Task: estimate the ML-r²SCAN result for BaCdTl (P63/mmc).
Answer: average interband ε₂ between 800 and 2500 nm 29